Machine-learning estimates, not calculations

ML-predicted HSE06 gives the nearest-neighbour pair of Y substituting for Si and H at an interstitial site in alpha-quartz SiO2 (remark: shallow levels aren't counted) a transition level above valence band (+2/+1) of 0.21 eV.
ML-estimated HSE06 gives K on Hf's site next to Mo on Hf's site in baddeleyite-type HfO2 (remark: shallow levels aren't counted) a ε(+2/+1) − E_V of 0.6 eV.
ML-HSE06 gives Ag on Al's site next to interstitial H in α-Al2O3 (remark: shallow levels aren't counted) a +1/0 ionization level above the VBM of 0.88 eV.
surrogate HSE gives the vanadium interstitial next to sulfur replacing carbon in 3C-SiC (remark: shallow levels aren't counted) a charge-state transition level (3+/4+) referenced to the VBM of 0.42 eV.